Crystal; Symmetry; Method; Mean linear CTE at 300 K [ppm/°C]
Al2CuAgSe4; P32; ML-r2SCAN+rVV10; 8.0